Estimates for ideal, clean interfaces

Formula	Method	Remark	Ideal work of separation [J/m²]
CrB(021) [Cmcm] deposited on ZrO2(110) [Pca21]	surrogate r2SCAN+rVV10	this method failed a lab check: work of separation	3
RhSi(001)–Pd(001) interface	surrogate r2SCAN+rVV10	this method has passed no lab check, and failed one on pairs that react	3.5
Fe(110) [Im-3m] deposited on AgGaTe2(103) [I-42d]	surrogate r2SCAN+rVV10	this method failed a lab check: work of separation	2.2
CoSi2(111)–Re(0001) interface	surrogate r2SCAN+rVV10	this method has passed no lab check, and failed one on pairs that react	4.4
TaN(100) [Fm-3m] deposited on W2B(001) [I4/mcm]	surrogate r2SCAN+rVV10	-	4.2
TiAl3(101) [I4/mmm] deposited on K2S(111) [Fm-3m]	surrogate r2SCAN+rVV10	this method failed a lab check: work of separation	0.6
Mo2N(001) [I41/amd] deposited on Lu(10-10) [P63/mmc]	surrogate r2SCAN+rVV10	-	3.6
P-3m1 Sb2Te(0001) on P4/mmm CoPt(001)	surrogate r2SCAN+rVV10	-	2.3
Ti2AlC(0001) [P63/mmc] deposited on ZrB12(110) [Fm-3m]	surrogate r2SCAN+rVV10	-	5.6
Fm-3m HfO2(110) on P63/mmc MoTe2(0001)	surrogate r2SCAN+rVV10	-	0.5
NiSb2(010) [Pnnm] deposited on ZrS(001) [P4/nmm]	surrogate r2SCAN+rVV10	-	0.6
WTe2(001) [Pmn21] deposited on DyH2(111) [Fm-3m]	surrogate r2SCAN+rVV10	-	1.1
Ti3AlC(100) [Pm-3m] deposited on AuSn(10-10) [P63/mmc]	surrogate r2SCAN+rVV10	-	2.3
Ba2Nb5O9(001) [P4/mmm] deposited on MgO(100) [Fm-3m]	surrogate r2SCAN+rVV10	this method failed a lab check: work of separation	1.9
Cu(100) [Fm-3m] deposited on TiIr3(100) [Pm-3m]	surrogate r2SCAN+rVV10	-	4
ThN(111) [Fm-3m] deposited on La2O2Se(0001) [P-3m1]	surrogate r2SCAN+rVV10	this method failed a lab check: work of separation	1.3